According to ML-r²SCAN+rVV10 with HSE06 band edges, the Pd(001)–WO3(010) (monoclinic tungsten trioxide structure) interface has an Ec − EF at the interface of 0.1 eV.

According to ML-r²SCAN+rVV10 with HSE06 band edges, the Zn(0001)–SiO2(001) (α-cristobalite structure) interface has an Ec − EF at the interface of 3.2 eV.

At the ML-r²SCAN+rVV10 with HSE06 band edges level, the Fe(110)–Sb2O3(100) (valentinite structure) interface shows an Ec − EF at the interface of 1.1 eV.

According to ML-r²SCAN+rVV10 with HSE06 band edges, the Cd(0001)–GaN(11−20) (wurtzite structure) interface has an Ec − EF at the interface of 1.1 eV.

According to ML-r²SCAN+rVV10 with HSE06 band edges, Cu(001) on LaOBr(001) (matlockite structure) has an Ec − EF at the interface of 1.3 eV.

At the ML-r²SCAN+rVV10 with HSE06 band edges level, the Li(110)–YF3(001) (β-YF3 structure) interface shows an Ec − EF at the interface of 2.3 eV.

At the ML-r²SCAN+rVV10 with HSE06 band edges level, the CuAu(101)–NaTaO3(010) (orthorhombic perovskite structure) interface shows an Ec − EF at the interface of 0.9 eV.

At the ML-r²SCAN+rVV10 with HSE06 band edges level, the Ni(001)–Bi2O3(−101) (bismite structure) interface shows an Ec − EF at the interface of 1.5 eV.

According to ML-r²SCAN+rVV10 with HSE06 band edges, the CuAu(101)–MgTiO3(0001) (ilmenite structure) interface has an Ec − EF at the interface of 2.5 eV.

At the ML-r²SCAN+rVV10 with HSE06 band edges level, the Co(0001)–Y2SiO5(001) (X2 oxyorthosilicate structure) interface shows an Ec − EF at the interface of 3.2 eV.

According to ML-r²SCAN+rVV10 with HSE06 band edges, the Pt(001)–CaTiO3(001) (orthorhombic perovskite structure) interface has an Ec − EF at the interface of 0.8 eV.

At the ML-r²SCAN+rVV10 with HSE06 band edges level, the Fe(110)–Y2Si2O7(110) (thortveitite structure) interface shows an Ec − EF at the interface of 2.2 eV.

According to ML-r²SCAN+rVV10 with HSE06 band edges, the Sn(100)–Al2SiO5(001) (andalusite structure) interface has an Ec − EF at the interface of 3.5 eV.

At the ML-r²SCAN+rVV10 with HSE06 band edges level, the Sb(0001)–LiTaO3(10−10) (lithium niobate structure) interface shows an Ec − EF at the interface of 1.8 eV.

At the ML-r²SCAN+rVV10 with HSE06 band edges level, the Rh(111)–CaTiO3(001) (orthorhombic perovskite structure) interface shows an Ec − EF at the interface of 0.5 eV.

At the ML-r²SCAN+rVV10 with HSE06 band edges level, the Ni(001)–SrF2(110) (fluorite structure) interface shows an Ec − EF at the interface of 3.7 eV.